{"compound": "CoPb gate electrode on amorphous ZrO2, interfacial oxygen 7 nm⁻²", "method": "ML-r²SCAN", "remark": "a learned potential made the glass", "W_sep (unrelaxed) [J m-2]": 1.98}
{"compound": "crystalline Hf3ZrN4 on amorphous HfO2 with 7 O/nm² between them", "method": "ML-r²SCAN", "remark": "a learned potential made the glass", "W_sep (unrelaxed) [J m-2]": 5.15}
{"compound": "crystalline OsZrN2 on amorphous Al2O3", "method": "ML-r²SCAN", "remark": "a learned potential made the glass", "W_sep (unrelaxed) [J m-2]": 1.48}
{"compound": "GaTa gate electrode on amorphous HfO2", "method": "ML-r²SCAN", "remark": "a learned potential made the glass", "W_sep (unrelaxed) [J m-2]": 1.21}
{"compound": "crystalline Ti3Mg gate electrode on amorphous Al2O3, interfacial oxygen 4.5 nm⁻²", "method": "ML-r²SCAN", "remark": "a learned potential made the glass", "W_sep (unrelaxed) [J m-2]": 2.83}
{"compound": "OsTa gate electrode on amorphous ZrO2, interfacial oxygen 4.5 nm⁻²", "method": "ML-r²SCAN", "remark": "a learned potential made the glass", "W_sep (unrelaxed) [J m-2]": 3.66}
{"compound": "Be3Mg on amorphous ZrO2", "method": "ML-r²SCAN", "remark": "a learned potential made the glass", "W_sep (unrelaxed) [J m-2]": 2.65}
{"compound": "crystalline Ir3MoN4 gate electrode on amorphous ZrO2, interfacial oxygen 7 nm⁻²", "method": "ML-r²SCAN", "remark": "a learned potential made the glass", "W_sep (unrelaxed) [J m-2]": 3.26}
{"compound": "ScZr on amorphous SiO2", "method": "ML-r²SCAN", "remark": "a learned potential made the glass", "W_sep (unrelaxed) [J m-2]": 3.51}
{"compound": "IrRu on amorphous SiO2", "method": "ML-r²SCAN", "remark": "a learned potential made the glass", "W_sep (unrelaxed) [J m-2]": 0.75}
{"compound": "Sc3Ti gate electrode on amorphous ZrO2", "method": "ML-r²SCAN", "remark": "a learned potential made the glass", "W_sep (unrelaxed) [J m-2]": 5.01}
{"compound": "largely disordered TlY gate electrode on amorphous Al2O3", "method": "ML-r²SCAN", "remark": "a learned potential made the glass", "W_sep (unrelaxed) [J m-2]": 3.06}
{"compound": "crystalline NbRh gate electrode on amorphous Al2O3, interfacial oxygen 4.5 nm⁻²", "method": "ML-r²SCAN", "remark": "a learned potential made the glass", "W_sep (unrelaxed) [J m-2]": 2.72}
{"compound": "Cr3Sn on amorphous SiO2", "method": "ML-r²SCAN", "remark": "a learned potential made the glass", "W_sep (unrelaxed) [J m-2]": 0.16}
{"compound": "crystalline Hf gate electrode on amorphous HfSiO4", "method": "ML-r²SCAN", "remark": "a learned potential made the glass", "W_sep (unrelaxed) [J m-2]": 3.13}
{"compound": "Pd3Be on amorphous SiO2", "method": "ML-r²SCAN", "remark": "a learned potential made the glass", "W_sep (unrelaxed) [J m-2]": 0.56}